Machine-learning estimates, not calculations

- SnO2 (P42/mnm), migration of interstitial nitrogen, rutile, charge +2: ML-predicted r2SCAN long-range migration barrier 1.05 eV
- GaN (P63mc), Nb migration by the vacancy mechanism, wurtzite, on Ga's site, paired with a vacancy of Ga, charge -1: ML-r2SCAN kinetic barrier to long-range diffusion 2.57 eV